{"formula": "K2Ba5Nb3Ir2O13", "sg": "P-31m", "xc": "ML-DFT (r2SCAN)", "heat of formation [eV per atom]": -2.55}
{"formula": "LiCaGaO₃", "sg": "R3̄m, #166", "xc": "ML-hybrid DFT (HSE06)", "estimated band gap E_g [eV]": 4.69}
{"formula": "NaCl(110)–Ag(001) interface", "xc": "ML-r²SCAN+rVV10", "remark": "this method failed a lab check", "W_sep [J/m²]": 0.46}
{"formula": "(107) Ba₃Ca₄O₇ surface", "sg": "Immm, #71", "case": "from the bulk band edges", "xc": "ML-hybrid DFT (HSE06)", "ionisation energy [eV]": 3.99}
{"formula": "(111) YCu₂O₄ surface", "sg": "C2/c, #15", "xc": "ML-r²SCAN+U+rVV10", "ionisation energy [eV]": 5.24}
{"formula": "amorphous Se52Mg39Ti9 oxide", "xc": "ML-DFT (r2SCAN)", "remark": "a learned potential made the glass", "estimated bandgap energy with band tails included [eV]": 3.08}
{"formula": "La₅Mg₁₃Ir₂Pt₂Au", "sg": "Pmm2, #25", "xc": "ML-DFT (r2SCAN)", "bulk modulus K [GPa]": 57}
{"formula": "CaIn₂S₄ (calcium indium sulfide)", "sg": "Fddd, #70", "case": "N_S defect", "xc": "ML-hybrid DFT (HSE06)", "remark": "further charges may be stable", "acceptor level (0/-) above E_v [eV]": 1.06}
{"formula": "Ba3V2O7", "sg": "Cmc21", "case": "(110) surface", "xc": "ML-DFT (r2SCAN)", "surface energy σ [J/m²]": 0.71}
{"formula": "crystalline Hf₃Ti on an a-Al₂O₃ substrate, with 7 interfacial O atoms per nm²", "xc": "ML-DFT (r2SCAN)", "remark": "a learned potential made the glass; this method failed a lab check", "eWF [eV]": 3.42}
{"formula": "Sr₉MgTa₆Cu₂O₂₇", "sg": "P1, #1", "xc": "ML-HSEsol", "estimated band gap E_g [eV]": 3.48}
{"formula": "V₃B₂/InGaP₂(001) interface", "xc": "ML-r²SCAN with HSE06 band edges", "remark": "this method failed a lab check", "n-type SBH [eV]": 0.76}
{"formula": "Ag₄PtIr₃", "sg": "P4₂/mnm, #136", "xc": "ML-DFT (r2SCAN)", "estimated band gap E_g [eV]": 0.00}
{"formula": "ZnCd₃Sn₄Se₁₂", "sg": "P1̄, #2", "xc": "ML-r²SCAN+rVV10", "CBM effective mass [m0]": 0.175}
{"formula": "Ta₂AsO₆F", "sg": "Imma, #74", "xc": "ML-HSE06 with spin-orbit coupling where it matters, over all directions", "CBM effective mass [m0]": 0.67}
{"formula": "BL RbCd₃H₃O₃", "xc": "ML-r²SCAN+rVV10", "remark": "this method failed a lab check", "work of separation W_sep [J/m²]": 0.418}